Provenance: each value below was estimated by a machine-learned model emulating the named method, and none was calculated or measured. Some random noise has been added.

Using surrogate r2SCAN, we find that the energy of segregation (dopant at the optimal interface site minus dopant in the semiconductor) for vanadium at an interstitial site at the boundary between Si(111) and a film of Re (hcp) (remark: an idealized interface) is -1.9 eV.
Using surrogate HSE06, we find that the pair binding energy (neutral defects, > 0 is attractive) for the complex formed by a substitutional hafnium impurity at the silicon site and a substitutional lithium impurity at the germanium site in zinc-blende Si0.5Ge0.5 (chemically ordered alloy) is about 2.8 eV.
Property: work of separation (relaxed, with the impurity staying on whichever surface gives the lower energy); system: the interface between Pd(111) and RuO2(110) containing an amount of manganese equivalent to 0.25 ML (remark: not checked against measurements); surrogate r2SCAN value: 1.6 J m⁻².
The surrogate HSE06 data give the binding energy (positive if they attract) (between neutral defects) for a Pt–Ba defect pair (Pt_Ge–Ba_Ge) in germanium as about 1.4 eV.
At the surrogate r2SCAN level, the interface segregation energy (referenced to the dopant inside the semiconductor, negative if the best interface site attracts it) for an interstitial silver atom in the interfacial region of CoSi2/Si(111) (remark: an idealized interface) is -0.1 eV.
The entry for Cu(111) in contact with WO3(010) across an interface containing an amount of carbon equivalent to 1/4 ML (remark: not checked against measurements) records the surrogate r2SCAN work of separation as about 0.6 J m⁻².
Within the surrogate r2SCAN approximation, the dopant segregation energy (best interface site relative to the semiconductor interior, negative if the interface is preferred) for tellurium on the Si sublattice at the plane of contact between HfIr3 (relaxed from COD 1522740) and Si(001) (remark: an idealized interface) takes the value -1.5 eV.
For the pairing energy (isolated defects minus complex) for neutral defects for a pair made of Cu on a lattice site and W on a lattice site in diamond-cubic germanium (Fd-3m), the surrogate HSE06 value is about 0.5 eV.
At the surrogate HSE06 level, the interstitial binding energy (relative to the existing neutral cluster and a distant neutral interstitial, positive if bound) for a single Be3V defect in Si-I with the hydrogen interstitial attached is about 2.67 eV.
Within the surrogate r2SCAN approximation, the segregation energy per atom (most stable interface position minus a position inside the semiconductor) for an interstitial fluorine atom at the buried interface of Ca (fcc)-covered SiGe(001) (remark: an idealized interface) takes the value -4.2 eV.
In this work, the work of adhesion (energy per area to part the interface into relaxed surfaces, leaving the impurity where the energy is lower) for the interface between Pd(001) and YOF(0001) containing an amount of fluorine equivalent to 0.80 ML (remark: not checked against measurements) at the surrogate r2SCAN level is 0.3 J m⁻².
As for the Sb(0001)/Pd2Si(11-21) stack with 1.43 ML of sulfur between the layers (remark: this method has passed no lab check, and failed one on pairs that react), the relaxed separation work with surrogate r²SCAN+rVV10 comes out at 0.51 J m⁻².
